Formula	Space group	Method	Transverse contraction ratio
Bi2Sb2S3	R-3m	ML-r²SCAN+rVV10	0.26